Surrogate-model predictions

ML-predicted HSE06 predicts that Cu at an interstitial site immediately neighbouring As occupying one Hf site in monoclinic HfO2 [P21/c] has an association energy for As_Hf(-1) + Cu_i(+1) → As_Hf–Cu_i(0) of 1.05 eV.